# Properties predicted by machine learning (not simulated directly)

When the (110) surface of Sr2SbF (space group Cmce) (from the bulk band edges) is calculated with ML-HSE06 hybrid DFT, the EA is 1.58 eV.
When KTh<sub>2</sub>V<sub>3</sub>O<sub>12</sub> (space group C2/c) is calculated with ML-r2SCAN meta-GGA, the phonon free energy at 100 K is 66.1 meV/atom.
When Ba4CaTe5 (space group R-3m) is calculated with ML-r2SCAN + SOC, the spin-splitting strength α in the conduction band is 0.0000 eV Å.
When MgAu6Ge (space group I4/mmm) is calculated with ML-r2SCAN meta-GGA, the unscreened plasma energy (minimum over polarisation directions) is 5.87 eV.
We ran ML-r2SCAN meta-GGA on ZrMoSi (space group Pmmn) and found that its zero-point vibrational energy (ZPVE) is 43.3 meV/atom.
We ran ML-r2SCAN+U and HSE06 on CoO(PO<sub>4</sub>) (space group P2<sub>1</sub>2<sub>1</sub>2<sub>1</sub>) and found that its sum of infrared (IR) band intensities is 7235 km/mol.
We ran ML-r2SCAN meta-GGA on Ti<sub>3</sub>Zn<sub>2</sub>Sc<sub>2</sub> (space group C2/m) and found that its R at λ = 650 nm is 55.2 %.
We ran ML-r2SCAN meta-GGA on CaTiTeO<sub>6</sub> (space group P222<sub>1</sub>) and found that its constant-volume specific heat (Cv, 298 K) is 0.531 kJ/(kg K).
When MgPt6Zn5 (space group Immm) is calculated with ML-r2SCAN meta-GGA, the R at λ = 450 nm is 51.0 %.
When Zn4Ga2Co3 (space group P-6m2) is calculated with ML-r2SCAN meta-GGA, the interband ε<sub>2</sub> averaged over 800–2500 nm is 33.2.
We ran ML-r2SCAN+rVV10 on K<sub>3</sub>BiSe<sub>3</sub> (space group P2<sub>1</sub>/c) and found that its bulk modulus is 17 GPa.
We ran ML-r2SCAN meta-GGA on BaNiPdIn5 (space group Imm2) and found that its absorptance averaged over the solar spectrum in the opaque limit is 36.0 %.
We ran ML-r2SCAN meta-GGA on Sr<sub>2</sub>Pd<sub>6</sub>SnAs (space group P-3m1) and found that its elastic stiffness C33 is 118 GPa.
When Y2MgTl4Pt2 (space group I4/mcm) is calculated with ML-r2SCAN meta-GGA, the v<sub>m</sub> is 1.61 km s⁻¹.
When BaNb<sub>3</sub>O<sub>6</sub> (space group P-62m) is calculated with ML-HSE06 hybrid DFT, the estimated band gap including spin-orbit coupling is 0.08 eV.
We ran ML-HSE06 hybrid DFT on Ga<sub>2</sub>GeS (space group I-42d) and found that its real part of the refractive index is 3.23.
We ran ML-r2SCAN meta-GGA on TiTaCrNb (space group F-43m) and found that its degree of spin polarization of the current is -8 %.
When ZnGe<sub>9</sub>P<sub>6</sub>Pt<sub>2</sub> (space group P1) (300 K) is calculated with ML-r2SCAN meta-GGA, the median relaxation time of heat-carrying phonons is 60 ps.
When Au<sub>4</sub>InSb<sub>3</sub> (space group Pm-3m) is calculated with ML-r2SCAN meta-GGA, the imaginary part of the interband dielectric function at 0.75 eV is 35.3.
We ran ML-r2SCAN meta-GGA on Pa<sub>5</sub>Ta<sub>3</sub>Nb<sub>2</sub>Sn<sub>3</sub> (space group I4/mcm) and found that its absorption cross section per unit volume of a small sphere in water from 400 to 700 nm is 12.3 μm²/μm³.
When SrSe (space group Fm-3m) is calculated with ML-r2SCAN+rVV10, the maximum phonon gap width Δω<sub>max</sub> is 1 cm⁻¹.
We ran ML-r2SCAN meta-GGA on Ru<sub>2</sub>Fe<sub>2</sub>IrSi (space group C2/m) and found that its abs((N_↑ − N_↓)/(N_↑ + N_↓)) at E<sub>F</sub> is 0.3 %.
When (S<sub>8</sub>)<sub>3</sub>(AsI<sub>3</sub>) (space group R3m) is calculated with ML-r2SCAN+rVV10 shifted to the HSE06 gap, the optical absorption edge at 1 μm⁻¹ (direct transitions only) is 3.17 eV.
We ran ML-r2SCAN meta-GGA on Hf<sub>2</sub>AlZnMo<sub>2</sub>Pd<sub>2</sub> (space group Cmmm) and found that its interband ε<sub>2</sub> averaged over 800–2500 nm is 33.7.